# Surrogate-model predictions (not calculations)

ML-r2SCAN+rVV10 predicts that a film of TiSi2 (021) [Cmcm] on MgF2 (100), lattice match 2 (remark: this method failed a lab check) has a work of separation of 0.4 J/m².